# Surrogate-model predictions for known or invented materials

In<sub>3</sub>GaTe<sub>4</sub> in P31m, No. 157, at T = 300 K
functional: ML-r2SCAN+rVV10
percentage contribution of four-phonon processes to the scattering of heat-carrying phonons: 14.7

CoAl<sub>3</sub>As<sub>2</sub>Te<sub>2</sub> in P-4m2, No. 115, at T = 300 K
functional: ML-r2SCAN+rVV10
percentage contribution of four-phonon processes to the scattering of heat-carrying phonons: 11.4